crystal & symmetry & system & theory & remark & result \\
\hline
CdGeN2 & I-42d & O on N's site & ML-r2SCAN with HSE06 band edges & further charges may be stable & E(+/0) - E_VBM 2.02 eV \\
Ti₂Os₄AgSb & P4/mmm, tetragonal & (112)-oriented surface & ML-r²SCAN & - & WF 4.62 eV \\
LiPtIn4 & I4/mcm & (001) surface & ML-r2SCAN+rVV10 & - & WF 3.59 eV \\
Pb7SnTe8 & Fm-3m & (211) surface & ML-r2SCAN+rVV10 & - & E_vac − E_VBM 4.62 eV \\
PtSF2 & Pca21 & interstitial F & ML-r2SCAN+rVV10 with HSE06 band edges & further charges may be stable & acceptor ionization energy (0/−) 1.28 eV \\
arsenene monolayer in contact with Pd (100) & - & - & ML-r2SCAN+rVV10 with HSE06 band edges & this method failed a lab check & φBn 0.98 eV \\
Pbam Ru5Si3(110) on P-4m2 HgCdTe2(100) [zincblende (110)] & - & - & ML-r2SCAN+rVV10 with HSE06 band edges & this method failed a lab check & φBn -0.39 eV \\
Sc₃Au₄Sn₂Si₂ & Immm, orthorhombic & - & ML-r²SCAN & - & ΔEf -0.60 eV/atom \\
amorphous Sb19Ge18Se51S12 & - & - & ML-r2SCAN+rVV10 & a learned potential made the glass & ρ 4.43 g/cm3 \\
Fe₃CMg₂ & Immm, orthorhombic & - & ML-PBEsol & - & room-temperature resistivity 47 uOhm cm \\
PdGe & P2₁3, cubic & (100)-oriented surface & ML-r²SCAN & - & surface formation energy 0.66 J/m^2 \\
Ba₄Ge₆Te₉As₄ & C2/m, monoclinic & - & ML-r2SCAN+rVV10 & - & modulus of rigidity (G) 14.1 GPa \\